Surrogate-model predictions for real and hypothetical materials (not first-principles results).

* TiSi₂(010) [Cmcm] on CaSe(100): ML-r2SCAN+rVV10 (remark: this method failed a lab check) work of separation (WoS) 0.92 J m-2
* I4/mmm WSi2(110) on Pm-3m Fe4N(111): ML-r2SCAN+rVV10 (remark: this method failed a lab check) work of separation (WoS) 4.72 J m-2
* Fm-3m NaI(110) on Pnma YF3(111): ML-r2SCAN+rVV10 (remark: this method failed a lab check) work of separation (WoS) 0.56 J m-2
* CuS₂(100) on Ca₂Si(001): ML-r2SCAN+rVV10 (remark: this method failed a lab check) work of separation (WoS) 2.09 J m-2
* P4/mmm NbIr(101) on Fm-3m Co(110), fit 4: ML-r2SCAN+rVV10 (remark: this method failed a lab check) work of separation (WoS) 4.53 J m-2
* CaZn₂As₂(0001) on Ag₂SiS₃(101̄): ML-r2SCAN+rVV10 (remark: this method failed a lab check) work of separation (WoS) 0.60 J m-2
* CuAlSe₂(110) on La₂SiO₅(010): ML-r2SCAN+rVV10 (remark: this method failed a lab check) work of separation (WoS) 0.96 J m-2
* tetragonal HfO₂(001) on YOF(0001): ML-r2SCAN+rVV10 (remark: this method failed a lab check) work of separation (WoS) 1.27 J m-2
* Cmcm NbB(010) on P42/nmc HfO2(001): ML-r2SCAN+rVV10 (remark: this method failed a lab check) work of separation (WoS) 2.59 J m-2
* Pmmn TaNi3(010) on P63/mmc Ti3Al(10-10), fit 4: ML-r2SCAN+rVV10 (remark: this method failed a lab check) work of separation (WoS) 5.27 J m-2
* hexagonal Co(0001) on CuAu(101): ML-r2SCAN+rVV10 (remark: this method failed a lab check) work of separation (WoS) 3.34 J m-2
* ZrN(100) on SrS₂(112): ML-r2SCAN+rVV10 (remark: this method failed a lab check) work of separation (WoS) 1.40 J m-2
* Au(111) on ScSi(001): ML-r2SCAN+rVV10 (remark: this method failed a lab check) work of separation (WoS) 2.49 J m-2
* CuSe₂(010) on SrS₂(001): ML-r2SCAN+rVV10 (remark: this method failed a lab check) work of separation (WoS) 0.73 J m-2
* KErS₂(101̄4) on GaAs(110), lattice match 3: ML-r2SCAN+rVV10 (remark: this method failed a lab check) work of separation (WoS) 0.50 J m-2
* Fm-3m Ac(100) on P63/mmc CuAlO2(10-10): ML-r2SCAN+rVV10 (remark: this method failed a lab check) work of separation (WoS) 1.39 J m-2
* Cu₃Al(100) on ZnSe(110): ML-r2SCAN+rVV10 (remark: this method failed a lab check) work of separation (WoS) 0.95 J m-2
* Fm-3m Al(111) on Pnma MoO3(100): ML-r2SCAN+rVV10 (remark: this method failed a lab check) work of separation (WoS) 1.95 J m-2
* SrCN₂(011̄2) on Ba₃Nb₂O₈(011̄2): ML-r2SCAN+rVV10 (remark: this method failed a lab check) work of separation (WoS) 0.89 J m-2
* Fm-3m Mg2Ge(111) on Imma MgB7(010): ML-r2SCAN+rVV10 (remark: this method failed a lab check) work of separation (WoS) 1.72 J m-2
* Zn₂SnO₄(001) [spinel (100)] on hexagonal MoS₂(0001): ML-r2SCAN+rVV10 (remark: this method failed a lab check) work of separation (WoS) 0.52 J m-2
* BAsO₄(100) on InOF(100): ML-r2SCAN+rVV10 (remark: this method failed a lab check) work of separation (WoS) 1.18 J m-2
* Ta(110) on VFeSb(110): ML-r2SCAN+rVV10 (remark: this method failed a lab check) work of separation (WoS) 4.36 J m-2
* TaSb₂(201̄) on Mo₃B₂(100): ML-r2SCAN+rVV10 (remark: this method failed a lab check) work of separation (WoS) 3.03 J m-2
* Pnma SrIn2O4(001) on P42/nmc ZrO2(100): ML-r2SCAN+rVV10 (remark: this method failed a lab check) work of separation (WoS) 1.74 J m-2
* GeAsSe(001) on ThIr₅(112̄1): ML-r2SCAN+rVV10 (remark: this method failed a lab check) work of separation (WoS) 2.11 J m-2
* Pnma TiSi(001) on Fm-3m YN(100): ML-r2SCAN+rVV10 (remark: this method failed a lab check) work of separation (WoS) 1.61 J m-2
* cubic La(100) on CaAg(001): ML-r2SCAN+rVV10 (remark: this method failed a lab check) work of separation (WoS) 1.49 J m-2
* RuO₂(100) on monoclinic HfZrO₄(001) [ferroelectric hafnia (100)]: ML-r2SCAN+rVV10 (remark: this method failed a lab check) work of separation (WoS) 2.41 J m-2
* Te₄O₉(0001) on AlGa₃N₄(010) [wurtzite (11-20)]: ML-r2SCAN+rVV10 (remark: this method failed a lab check) work of separation (WoS) 0.89 J m-2
* Nd₂O₂Se(011̄1) on MoSe₂(0001): ML-r2SCAN+rVV10 (remark: this method failed a lab check) work of separation (WoS) 0.40 J m-2
* NdScO₃(100) on SrCl₂(110): ML-r2SCAN+rVV10 (remark: this method failed a lab check) work of separation (WoS) 0.88 J m-2